Values estimated by a neural network for materials that may not exist (not first-principles results).

[ML-r2SCAN+rVV10] Cd10H6N2O4 (space group C2/c): m_e* = 0.196 m0
[ML-r²SCAN] YAgGe2 (space group Immm), Ge and Ag on each other's sites, charge: 0: total energy change on exchanging the positions of two nearby atoms = 0.64 eV
[ML-r²SCAN] a-ZrO2 covered by LuPb, with 4.5 O/nm² at the interface (remark: a learned potential made the glass; this method failed a lab check): gate electrode EWF = 3.51 eV
[ML-HSE06 with spin–orbit coupling] InxGa1−xAs (x = 0.75)/Al0.5Ga0.5As0.5Sb0.5 grown on AlP(001) (remark: this method failed a lab check): conduction-band offset (Al0.5Ga0.5As0.5Sb0.5 minus In0.75Ga0.25As) = 0.47 eV
[an ML model of a dielectric-dependent hybrid with spin–orbit coupling] NaxAg1−xTaO3 (x = 0.5)/KTaxNb1−xO3 (x = 0.75) grown on PbTiO3(001) (remark: this method failed a lab check): conduction-band offset (KTa0.75Nb0.25O3 minus Na0.5Ag0.5TaO3) = -0.59 eV
[ML-r²SCAN] SiO2/HfO2 (amorphous, oxide dipole layer with Ti/Lu = 75/25) (remark: a learned potential made the glass; this method failed a lab check; the HfO2 is largely crystalline): change in threshold voltage = -0.063 V
[ML-r2SCAN with HSE06's shift] glassy B21.8Ge13.9Ba1.9O62.4 (remark: a learned potential made the glass; this method failed a lab check): predicted E_Tauc = 5.80 eV
[ML-HSE] ZnGeP2 (space group I-42d), C on Ge's site (remark: further charges may be stable): trap level E_t − E_v (0/-) = 1.47 eV
[ML-HSE] RuSb2 (space group Pnnm), (101) surface, from the bulk band edges: ionization potential (IP) = 4.71 eV
[ML-r²SCAN] LaNi6Cu6 (space group Immm): shear modulus μ = 58 GPa
[ML-HSE] Ba2AmTaO6 (space group R-3): high-frequency relative permittivity = 4.31
[ML-r²SCAN] NaInS2 (space group Pna21), (210)-oriented surface: ionization potential (IP) = 5.74 eV
[ML-RPBE] TlSr2CoO5 (space group Cmc21), (101)-oriented surface: energy of hydrogen adsorption with the revised Perdew–Burke–Ernzerhof (RPBE) functional = -1.24 eV
[ML-r2SCAN+rVV10] amorphous Al43B33Ca24 oxide (remark: a learned potential made the glass): formation energy E_f = -3.06 eV atom⁻¹
[ML-r2SCAN+rVV10] orthorhombic CsCuO(100)/orthorhombic CaZrO3(001) interface, lattice match 3 (remark: this method failed a lab check): ideal work of separation = 0.84 J/m2
[ML-r2SCAN+rVV10] NaBaTiNbO6 (space group R3m): formation energy from the elements = -3.13 eV atom⁻¹